{"formula": "Zr3CuZnAuAl3", "sg": "P-6, hexagonal", "xc": "ML-r²SCAN", "bulk modulus B [GPa]": 130}
{"formula": "PtMgCo3 intermetallic", "sg": "Cmcm, orthorhombic", "xc": "ML-r²SCAN", "bulk modulus B [GPa]": 160}
{"formula": "ZrTi3Co4", "sg": "P4/mmm", "xc": "ML-r²SCAN", "bulk modulus B [GPa]": 154}
{"formula": "CaCO3", "sg": "R-3c", "xc": "ML-r²SCAN", "bulk modulus B [GPa]": 84}